1. amorphous SiO₂/HfO₂ stack with an oxide layer whose cations are 75% tin and 25% germanium: ML-r²SCAN (remark: a learned potential made the glass; this method failed a lab check; the HfO2 is largely crystalline) threshold shift -0.036 V
2. GaAs0.875P0.125/In0.125Ga0.875P0.8125Sb0.1875 on GaAs0.875P0.125(110): ML-HSE06 + spin-orbit coupling (remark: this method failed a lab check) electron barrier from the first layer into the second 0.21 eV
3. amorphous Zn45Sb26Cu15Ge14 oxide: ML-r²SCAN+rVV10 (remark: a learned potential made the glass) density 5.63 g/cm³
4. trigonal RbInThCl₆ (P3̄1c): ML-r²SCAN+rVV10 hole mass 8.4 m_e